{"compound": "Zn3Sb2O8", "space_group": "P21/c", "system": "interstitial Zn, in the growth that favours it most", "method": "ML-r2SCAN with HSE06 band edges", "remark": "further charges may be stable", "formation energy in the 0 charge state with the Fermi level at the valence band maximum [eV]": 2.19}
{"compound": "SrMgZnP2", "space_group": "Cmc21", "system": "Ce-for-Mg substitution (Ce_Mg), optimal growth conditions for forming the defect", "method": "ML-r2SCAN with HSE06 band edges", "remark": "further charges may be stable", "formation energy in the 0 charge state with the Fermi level at the valence band maximum [eV]": 2.17}
{"compound": "Au3NbTe4", "space_group": "P-43m", "system": "H-for-Te substitution (H_Te), optimal growth conditions for forming the defect", "method": "ML-r2SCAN+rVV10 with HSE06 band edges", "remark": "further charges may be stable", "formation energy in the 0 charge state with the Fermi level at the valence band maximum [eV]": 2.60}
{"compound": "LiAlSi2O6", "space_group": "C2/c", "system": "P on Si's site, in the growth that favours it most", "method": "ML-r2SCAN with HSE06 band edges", "remark": "further charges may be stable", "formation energy in the 0 charge state with the Fermi level at the valence band maximum [eV]": 2.85}